ML-r²SCAN predicts that SnGaSr2Cs4H7 in P1, no. 1 has an electronic permittivity by r2SCAN of 4.47.